Machine-learning estimates, not calculations

Task: estimate the surrogate r²SCAN+rVV10 result for P63mc CdS(10-10) on Pnnm RuSb2(101).
Answer: separation work 1.01 J/m2

Task: estimate the surrogate r²SCAN+rVV10 result for P63/mmc PdTe(10-11) on P21/m Pt6Si5(001).
Answer: separation work 2.04 J/m2